Output of a DFT surrogate for real and hypothetical materials (not simulated directly)

| Crystal | Symmetry | System | Method | Remark | Result |
|---|---|---|---|---|---|
| Fm-3m Ag(110) on Cc Cu2SnS3(010) | - | - | ML-r2SCAN+rVV10 | this method failed a lab check | interfacial work of separation 1.28 J/m² |
| KHgSbBr6 | P312, #149 | - | ML-r2SCAN+rVV10 | - | effective mass of electrons 0.77 mₑ |
| SrScBS4 | P2_1/m, #11 | S–Sr antisite pair, charge: 0 | ML-r2SCAN+rVV10 | - | formation energy of a close antisite pair 4.52 eV |
| tungsten(110) on top of wurtzite-type gallium nitride (11−20) | - | - | ML-r2SCAN+rVV10 with HSE06 band edges | - | E_c − E_F at the interface 0.98 eV |
| Li3VS4 | P-43m, #215 | Ag dopant on a vanadium site (Ag_{V}) | ML-HSE06 | further charges may be stable | charge-state transition level (−/0) referenced to the VBM 1.51 eV |
| amorphous Si68Y20Al12 oxide | - | - | ML-r2SCAN | a learned potential made the glass | predicted electronic band gap taking tail states into account 4.75 eV |
| body-centered cubic sodium(100) on top of zircon-type hafnium silicate (100) | - | - | ML-r2SCAN+rVV10 with HSE06 band edges | this method failed a lab check | E_c − E_F at the interface 1.54 eV |
| RuAl(110) on Zr-ended SrZrO3(010) (orthorhombic perovskite structure) | - | - | ML-r2SCAN+rVV10 with HSE06 band edges | - | E_c − E_F at the interface 2.04 eV |
| zirconia (0 1 0) | Pbcn, #60 | from the bulk band edges | ML-HSE06 | - | ionization potential (IP) 8.22 eV |
| Cd2SeS (1 0 1) | I4_122, #98 | from the bulk band edges | ML-r2SCAN+rVV10 | - | ionization potential (IP) 6.03 eV |
| LaFe5Sn | P6_3/mmc, #194 | neutral vacant Fe site (Va_{Fe}), under iron-rich conditions | ML-r2SCAN | - | formation enthalpy 0.87 eV |
| amorphous Co89Te11 oxide | - | - | ML-r2SCAN+rVV10 | a learned potential made the glass | ΔE_f -1.53 eV per atom |